# Properties predicted by machine learning for materials that may not exist (not simulated directly)

We ran ML-r2SCAN+rVV10 shifted to the HSE06 gap on PrCsS2 [R-3m, rhombohedral] and found that its long-wavelength birefringence is 0.073.
When Os4TmSrO7 [P1, triclinic] is calculated with ML-r2SCAN+U shifted to the HSE06 gap, the absorption threshold for vertical transitions at α = 10 μm⁻¹ is 1.52 eV.